Estimated by a model fitted to DFT

ZnTe [F-43m], W_Zn–V_Zn pair in charge state -2, zinc-blende / ML-predicted HSE06 / diffusion barrier: 1.76 eV
BN [F-43m], vacancy-assisted Se on N sites (with V_N), q = 0, zinc-blende / ML-predicted r2SCAN / migration barrier: 7.5 eV